Calculated results with some random noise added

When the Ti_Ta–V_Ta complex in TaC in Fm-3m (rock-salt) is calculated with approximate r2SCAN (remark: The lowest form has the vacancy as far from the guest as the definition allows, so they may repel, and be kept together only by the definition), the energy barrier for diffusion (excluding formation) (in all three dimensions) is 5.25 eV.
We ran approximate r2SCAN on Ge migration by the vacancy mechanism in Al2O3 in R-3c (corundum, on Al's site, paired with a vacancy of Al, charge -2) and found that its rate-limiting migration barrier (within the (0 0 1) plane) is 2.34 eV.
We ran approximate HSE06 on the +4 state of the interstitial Zr atom in GeO2 (rutile) (remark: In r2SCAN a form with the displaced host atom further from the guest, or the host further rearranged, lies up to 0.6 eV below the lowest compact form) and found that its migration enthalpy (in all three dimensions) is 1.67 eV.
We ran approximate r2SCAN on migration of interstitial Ga in AlAs in F-43m (zinc-blende, charge +1) and found that its migration energy (in all three dimensions) is 1.59 eV.
When S(i) in charge state -2 in ZrO2 (monoclinic) is calculated with approximate r2SCAN (remark: r2SCAN's barrier changed by +0.90 eV from the smaller supercell to the larger, so it may not be converged in the cell's size; The r2SCAN search in 240 sites also met a path whose top is at only about 1.1 eV), the migration enthalpy (within the (1 0 0) plane) is 1.85 eV.
When Br on interstitial sites with charge -1 in zinc-blende GaP is calculated with approximate r2SCAN (remark: The lowest form's or the saddle's largest moves, in the smaller cell and then in HSE06, add up to over 0.8 Å, so HSE06's value is less sure), the long-range migration barrier (in all three dimensions) is 1.2 eV.
We ran approximate HSE06 on the Ru interstitial in charge state 0 in zinc-blende ZnSe (unpaired electrons: 2) and found that its kinetic barrier to long-range diffusion (in all three dimensions) is 0.9 eV.
When Hf interstitial [+4] in MgO in Fm-3m (rock-salt) is calculated with approximate r2SCAN (remark: 1 of the search's elastic bands or relaxations gave no result, which could hide a lower path; r2SCAN's barrier changed by +1.18 eV from the smaller supercell to the larger, so it may not be converged in the cell's size; In r2SCAN another form that isn't compact lies up to 0.4 eV below the one that the barrier counts from), the diffusion barrier (in all three dimensions) is 3.98 eV.
When interstitial S with charge -2 in polar orthorhombic HfO2 is calculated with approximate r2SCAN, the rate-limiting migration barrier (along [0 0 1]) is 1.49 eV.
We ran approximate r2SCAN on substitutional Mg on the Ti sublattice diffusing with a Ti vacancy in C54 TiSi2 (remark: 2 of the search's elastic bands or relaxations gave no result, which could hide a lower path) and found that its migration enthalpy (in all three dimensions) is 4.4 eV.
When the He interstitial in the 0 charge state in LiTaO3 in R3c (rhombohedral) is calculated with approximate r2SCAN, the migration barrier (in all three dimensions) is 1.08 eV.
When the -2 state of Ti_Ga + V_Ga complex in zinc-blende GaAs is calculated with approximate HSE06, the migration enthalpy (in all three dimensions) is 1.97 eV.